Estimated by a model fitted to DFT

| Compound | Symmetry | Case | Theory | Binding energy E$_b$ (p-type limit, E$_F$ = E$_v$, energy released on pairing) [eV] |
|---|---|---|---|---|
| α-quartz silicon(IV) oxide | P3$_2$21 | F interstitial neighboring substitutional S on the O site | ML-predicted DFT-HSE06 | 2.83 |